Predictions of a model fitted to DFT for possibly hypothetical materials.

Calculations on Mg4Rh2Bi5 (P2/m, #10) with ML-DFT (r2SCAN) yield a ρ × λ (worst axis) of 27 ×10⁻¹⁶ Ω m². With ML-DFT (r2SCAN), we obtain for SrMg9Ir2 (I41/amd, #141) a ρ × λ (worst axis) of 26 ×10⁻¹⁶ Ω m². With ML-DFT (r2SCAN), we obtain for La5IrSn2 (Pbam) a ρ × λ (worst axis) of 50 ×10⁻¹⁶ Ω m². Calculations on ScAgGa4 (Immm, #71) with ML-DFT (r2SCAN) yield a ρ × λ (worst axis) of 17 ×10⁻¹⁶ Ω m². Calculations on Ca3Ni6Zn5 (Immm, #71) with ML-DFT (r2SCAN) yield a ρ × λ (worst axis) of 25 ×10⁻¹⁶ Ω m². With ML-DFT (r2SCAN), we obtain for TiRu2Cu (P4/mmm, #123) a ρ × λ (worst axis) of 9 ×10⁻¹⁶ Ω m². With ML-DFT (r2SCAN), we obtain for Sc6GaP2S3 (C2/m, #12) a ρ × λ (worst axis) of 31 ×10⁻¹⁶ Ω m². With ML-DFT (r2SCAN), we obtain for Ba2Be3C4 (C2/m, #12) a ρ × λ (worst axis) of 137 ×10⁻¹⁶ Ω m². With ML-DFT (r2SCAN), we obtain for Sr3In2Al2 (C2/m, #12) a ρ × λ (worst axis) of 108 ×10⁻¹⁶ Ω m². With ML-DFT (r2SCAN), we obtain for Dy3SiSbS (P-62m, #189) a ρ × λ (worst axis) of 59 ×10⁻¹⁶ Ω m². Calculations on Y7Ag2Se2 (Imm2) with ML-DFT (r2SCAN) yield a ρ × λ (worst axis) of 110 ×10⁻¹⁶ Ω m². With ML-DFT (r2SCAN), we obtain for Y8Ge3AlS4 (R-3m, #166) a ρ × λ (worst axis) of 48 ×10⁻¹⁶ Ω m². Calculations on Ba2VZn3Ge4 (P-4m2, #115) with ML-DFT (r2SCAN) yield a ρ × λ (worst axis) of 232 ×10⁻¹⁶ Ω m². Calculations on Zr4Ni3Au (Pmm2, #25) with ML-DFT (r2SCAN) yield a ρ × λ (worst axis) of 23 ×10⁻¹⁶ Ω m². With ML-DFT (r2SCAN), we obtain for Rh2Ni3Si (P63/mmc, #194) a ρ × λ (worst axis) of 14 ×10⁻¹⁶ Ω m². With ML-DFT (r2SCAN), we obtain for YMgPt17 (R3m) a ρ × λ (worst axis) of 12 ×10⁻¹⁶ Ω m².